Calculated results with some random noise added

Task: estimate the approximate HSE06 result for a Sc atom occupying a Zr site paired with Ti replacing a Zr atom in baddeleyite (ZrO2).
Answer: binding energy for Sc_Zr(-1) + Ti_Zr(-1) → Sc_Zr–Ti_Zr(-2) -0.18 eV

Task: estimate the approximate HSE06 result for Sn on Ga's site next to interstitial F in wurtzite GaN (remark: F_i can rearrange into a lower defect).
Answer: association energy for Sn_Ga(+1) + F_i(0) → Sn_Ga–F_i(+1) 0.17 eV

Q: What does approximate HSE06 give for Ga on the Al site next to Ga at an Al site in α-Al2O3?
A: The energy gain upon Ga_Al(0) + Ga_Al(0) → Ga_Al–Ga_Al(0) is 0.05 eV.

Q: What does approximate HSE06 give for the N-on-O substitution next to F substituting for O in rutile SnO2 (remark: F_O–N_O(+5) may not be converged; the host may rearrange around F_O–N_O(+5); N_O(+4) may not be converged; the host may rearrange around N_O(+4))?
A: The binding energy of the complex formed via F_O(+1) + N_O(+4) → F_O–N_O(+5) is -1.11 eV.

Task: estimate the approximate HSE06 result for a nearest-neighbor pair of a Si interstitial and P on the Si site in silicon (remark: P_Si–Si_i(0) has rearranged away from the named sites).
Answer: charge-conserving binding energy for P_Si(+1) + Si_i(-1) → P_Si–Si_i(0) 0.97 eV

Task: estimate the approximate HSE06 result for Ga on As's site next to In on Ga's site in zinc-blende GaAs (F-43m).
Answer: binding energy (positive if they attract) (Ga_As(-2) + In_Ga(0) → Ga_As–In_Ga(-2)) 0.23 eV

Task: estimate the approximate HSE06 result for the N_S-P_S complex in bulk 2H-MoS2.
Answer: binding energy at E_F = the valence band's top 0.67 eV

Q: What does approximate HSE06 give for the Ga_In substitutional defect and substitutional N on the O site on neighbouring sites in bixbyite In2O3?
A: The binding energy (positive if they attract) (Ga_In(0) + N_O(+2) → Ga_In–N_O(+2)) is 1.38 eV.

Q: What does approximate HSE06 give for a single Y atom replacing Al next to Ti substituting for Al in wurtzite AlN?
A: The defect-pair binding energy for Ti_Al(+1) + Y_Al(0) → Ti_Al–Y_Al(+1) is -0.46 eV.

Task: estimate the approximate HSE06 result for the P-on-C substitution and P substituting for Si on neighbouring sites in 4H-SiC.
Answer: binding energy (positive if they attract) (Fermi level at mid-gap) -0.4 eV

Task: estimate the approximate HSE06 result for Al on Ti's site next to interstitial H in tetragonal SrTiO3 (remark: sensitive to the host's soft mode; the perfect host can distort, which the reference lacks).
Answer: binding energy of the 0 complex 0.47 eV

Task: estimate the approximate HSE06 result for Nb substituting for Hf adjacent to interstitial F in monoclinic HfO2 (remark: Nb_Hf–F_i can rearrange into a lower defect; the host may rearrange around F_i(0); F_i can rearrange into a lower defect).
Answer: stabilization energy of the pair in Nb_Hf(+1) + F_i(0) → Nb_Hf–F_i(+1) 0.2 eV

Q: What does approximate HSE06 give for a complex of the F_O substitutional defect and substitutional Hf on the La site at nearest-neighbour separation in hexagonal La2O3 (remark: a level of F_O(0) may be missing; a level of Hf_La(0) may be missing)?
A: The binding energy of the neutral pair is 0.47 eV.

Q: What does approximate HSE06 give for Mg occupying one Hf site and Ga substituting for Hf on neighbouring sites in HfZrO4 (Pc) (an ordered alloy) (remark: the host may rearrange around Ga_Hf–Mg_Hf(-1); the host may rearrange around Mg_Hf(0))?
A: The complex binding energy, Ga_Hf(-1) + Mg_Hf(0) → Ga_Hf–Mg_Hf(-1) is 0.45 eV.

Task: estimate the approximate HSE06 result for the 1NN complex of a single Y atom replacing Hf with Si at a site normally held by Hf in HfSiO4 (I41/amd).
Answer: binding energy (positive if they attract) (Si_Hf(+1) + Y_Hf(-1) → Si_Hf–Y_Hf(0)) 1.01 eV

Q: What does approximate HSE06 give for substitutional P on the Si site and a single H interstitial side by side in orthorhombic Si2N2O (remark: P_Si–H_i(+2) is lower with its parts further apart)?
A: The pair binding energy (P_Si(+1) + H_i(+1) → P_Si–H_i(+2)) is -0.75 eV.